Properties predicted by machine learning for known or invented materials (not calculations):

Formula  Space group  System  Functional  Remark  Formation energy with Fermi level in mid gap [eV]
ordered In0.5Al0.5P  I-42d, tetragonal  Na interstitial, optimal growth conditions for forming the defect  ML-r²SCAN with HSE06 band edges  further charges may be stable  1.3
Li2PbSiSe3S  Cm, monoclinic  vacant Li site, optimal growth conditions for forming the defect  ML-r²SCAN+rVV10 with HSE06 band edges  further charges may be stable  0.0
scandium aluminum carbide (ScAl3C3)  P6_3/mmc, hexagonal  H interstitial, optimal growth conditions for forming the defect  ML-r²SCAN with HSE06 band edges  further charges may be stable  1.0
BaCa2(CO3)2F2  Cmcm  Cs on Ba's site, in the growth that favours it most  ML-r²SCAN with HSE06 band edges  further charges may be stable  -0.4
CaAl2O4  P21/c  F on O's site, in the growth that favours it most  ML-r²SCAN with HSE06 band edges  further charges may be stable  -0.2
yttrium silver hafnium sulfide (YAgHfS4)  Imma, orthorhombic  S-on-Hf antisite, optimal growth conditions for forming the defect  ML-r²SCAN+rVV10 with HSE06 band edges  further charges may be stable  2.3
Tl4O(CO3)  P2_1/m, monoclinic  O self-interstitial, optimal growth conditions for forming the defect  ML-r²SCAN with HSE06 band edges  further charges may be stable  1.3
As2S3  P-1, triclinic  O replacing As, optimal growth conditions for forming the defect  ML-r²SCAN+rVV10 with HSE06 band edges  further charges may be stable  1.5